Neural-network predictions

[ML-r²SCAN] Ag₂MnSiS₄ in Pmn2₁, at 300 K: phonon frequency below which 50% of the heat is carried = 24 cm-1
[ML-r²SCAN] Sr₂Pt₃Zn₄In in P3m1: localized surface plasmon resonance quality factor −ε1/ε2 at 633 nm = 0.7
[ML-r²SCAN] aluminum antimonide (AlSb) in P6₃/mmc: spectral width of the hyperbolic regime = 0.00 eV
[ML-r²SCAN] TlNaCaF₆ in P4₂nm: effective mass of holes in the a–b plane = 5 m_0
[ML-r²SCAN] BaLiLa2Zr3ScO12 in P1: valence band DOS mass = 8 m_0
[ML-r²SCAN] Ba₃YRhO₆ in R-3c: stiffness matrix element C13 = 62 GPa
[ML-r²SCAN] Ba₈Ag₂Hg₃Au₄ in F-43m: reflection dip wavelength λ_dip = 481 nm
[ML-r²SCAN] BaNi2Si2 in C2/m: Im ε_inter at ħω = 3 eV = 8